Calculated results with some random noise added

At the approximate HSE06 level, a Li–Ti defect pair (Li_Mg–Ti_Mg) in MgO [Fm-3m, No. 225] shows a (+/0) thermodynamic transition level below the conduction band edge of 2.99 eV.